Values estimated by a neural network for materials that may not exist (not calculations)

ML-r2SCAN run on Mg3ZnO4 [R-3m] finished: static εr = 12.4
ML-r2SCAN run on AgZn6AlTe2S6 [Cm] finished: bulk modulus B = 65 GPa
ML-r2SCAN run on amorphous W84Mg16 (remark: a learned potential made the glass) finished: mass per unit volume = 15.38 g/cc
ML-r2SCAN run on Cd2Mn3CrS8 [C2/m], neutral Cr vacancy, Cr-rich finished: formation energy = 4.12 eV